Ti3Ga/AlGaN2 (10-10) contact; ML-r²SCAN with HSE06 band edges (remark: this method failed a lab check); electron injection barrier 1.41 eV